These calculated values have been blurred a little, so none is exact

compound, space group, system, theory, remark, result
elemental silicon, -, substitutional As next to the N interstitial, approximate HSE06, -, "association energy ((As_Si-N_i)^•• from As_Si^• + N_i^•, positive if bound) -0.1 eV"
α-Al2O3, R-3c, Ca on Al's site next to Zn on Al's site, approximate HSE06, -, (−2/−1) CTL above the VBM 1.9 eV
monoclinic hafnium(IV) oxide, "P21/c, #14", Al dopant on a Hf site next to a Sn dopant on a Hf site, approximate HSE06, the host may rearrange around Al_Hf–Sn_Hf(+1); the host may rearrange around Al_Hf(+1), "association energy ((Al_Hf-Sn_Hf)^• from Al_Hf^• + Sn_Hf^×, positive if bound) 0.35 eV"
4H-carborundum, "P63mc, #186", "Pt_i migration, 2+ charge state", approximate r2SCAN, -, migration barrier in the (0 0 1) plane 1.72 eV